Estimates for ideal, clean interfaces

estimated r2SCAN+rVV10 gives PbZrO3(001) covered by VB2(10-12) (remark: this method failed a lab check: work of separation) a work of interfacial separation of 2.65 J m⁻².